Surrogate-model predictions

tetragonal WSi2(001)/hexagonal HfB2(0001) interface / estimated r2SCAN+rVV10 / interfacial work of separation: 5 J/m2
rhombohedral LiPb(11-20)/rock-salt NaH(100) interface / estimated r2SCAN+rVV10 (remark: this method failed a lab check: work of separation) / interfacial work of separation: 0.4 J/m2
Pm-3m LaPd3(110) on Fddd Ag2SO4(011) / estimated r2SCAN+rVV10 (remark: this method failed a lab check: work of separation) / interfacial work of separation: 2.8 J/m2
Pa-3 CuS2(110) on P4/nmm BaHCl(101) / estimated r2SCAN+rVV10 (remark: this method failed a lab check: work of separation) / interfacial work of separation: 0.6 J/m2
tetragonal CoPt(001)/1T-PtTe2(0001) interface / estimated r2SCAN+rVV10 / interfacial work of separation: 1.9 J/m2
CuZn(110) on Ti5Si3(10−10) (Mn5Si3 structure) / estimated r2SCAN+rVV10 (remark: this method has passed no lab check, and failed one on pairs that react) / interfacial work of separation: 3.5 J/m2
P21/m NbSe3(10-1) on P-421m BaS3(101) / estimated r2SCAN+rVV10 (remark: this method failed a lab check: work of separation) / interfacial work of separation: 0.4 J/m2
Pm-3m HoHg(100) on I4/mcm Ta2B(001) / estimated r2SCAN+rVV10 / interfacial work of separation: 3.5 J/m2
cubic RhSi(111)/trigonal SnSe2(0001) interface / estimated r2SCAN+rVV10 (remark: this method failed a lab check: work of separation) / interfacial work of separation: 1.6 J/m2
orthorhombic ZrGeTe4(010)/orthorhombic BaCu2Se2(100) interface / estimated r2SCAN+rVV10 / interfacial work of separation: 0.7 J/m2
Fm-3m TiN(100) on Pm-3m PrB6(111) / estimated r2SCAN+rVV10 / interfacial work of separation: 1.2 J/m2
Pnma GdScO3(110) on P63/mmc WS2(0001) / estimated r2SCAN+rVV10 / interfacial work of separation: 0.4 J/m2
Pu2C3-type Y2C3(110)/trigonal CaMg2N2(10-11) interface / estimated r2SCAN+rVV10 (remark: this method failed a lab check: work of separation) / interfacial work of separation: 1.5 J/m2
M′-fergusonite-structured YTaO4(−111)/Ir(001) interface / estimated r2SCAN+rVV10 (remark: this method failed a lab check: a work of adhesion's change between two substrates) / interfacial work of separation: 1.4 J/m2
orthorhombic Pt2Ge3(001)/orthorhombic InGaN2(010) [wurtzite (10-10)] interface / estimated r2SCAN+rVV10 (remark: this method failed a lab check: work of separation) / interfacial work of separation: 2.8 J/m2
Pnma IrGe(011) on Fmmm Cs2P3(111) / estimated r2SCAN+rVV10 (remark: this method failed a lab check: work of separation) / interfacial work of separation: 0.7 J/m2
tetragonal Cu2HgSiTe4(110)/monoclinic BaBiO3(111) interface / estimated r2SCAN+rVV10 / interfacial work of separation: 0.7 J/m2
hexagonal Ni3N(11-21)/rhombohedral TlBiS2(0001) interface / estimated r2SCAN+rVV10 (remark: this method failed a lab check: work of separation) / interfacial work of separation: 0.9 J/m2
tetragonal CdZnTe2(100) [zincblende (110)]/cubic InSb(110) interface / estimated r2SCAN+rVV10 / interfacial work of separation: 0.9 J/m2
cubic GaSb(110)/monoclinic HfSe3(001) interface / estimated r2SCAN+rVV10 / interfacial work of separation: 0.2 J/m2
Fm-3m ScS(100) on R-3m B6O(01-12) / estimated r2SCAN+rVV10 (remark: this method failed a lab check: work of separation) / interfacial work of separation: 2.3 J/m2
Fmmm Rb2P3(111) on R3m MoS2(0001) / estimated r2SCAN+rVV10 / interfacial work of separation: 0.5 J/m2
Ti-terminated 211 MAX-structured Ti2SC(0001)/Be(0001) interface / estimated r2SCAN+rVV10 (remark: this method has passed no lab check, and failed one on pairs that react) / interfacial work of separation: 4.1 J/m2
Fd-3m LaRu2(110) on Fm-3m GeTe(110) / estimated r2SCAN+rVV10 (remark: this method failed a lab check: work of separation) / interfacial work of separation: 2.7 J/m2
hexagonal Ta2AlC(0001)/tetragonal Mn2Au(110) interface / estimated r2SCAN+rVV10 / interfacial work of separation: 4 J/m2
cubic LuMg(100)/rhombohedral BaSnF6(01-12) interface / estimated r2SCAN+rVV10 (remark: this method failed a lab check: work of separation) / interfacial work of separation: 3.9 J/m2
tetragonal Hf3Si2(110)/monoclinic TaTe2(20-1) interface / estimated r2SCAN+rVV10 / interfacial work of separation: 2.4 J/m2
tetragonal Ta3B2(100)/hexagonal CdS(10-10) interface / estimated r2SCAN+rVV10 (remark: this method failed a lab check: work of separation) / interfacial work of separation: 2.1 J/m2
tetragonal Ta2Si(101)/cubic MgPd(111) interface / estimated r2SCAN+rVV10 / interfacial work of separation: 3.5 J/m2
cubic FeNi3(110)/hexagonal BaNiO3(10-10) interface / estimated r2SCAN+rVV10 (remark: this method failed a lab check: work of separation) / interfacial work of separation: 1.3 J/m2
Cu(111) on Ta2Si(112) (CuAl2 structure) / estimated r2SCAN+rVV10 (remark: this method has passed no lab check, and failed one on pairs that react) / interfacial work of separation: 3.5 J/m2
bcc V(110)/C40 NbGe2(10-10) interface / estimated r2SCAN+rVV10 / interfacial work of separation: 4 J/m2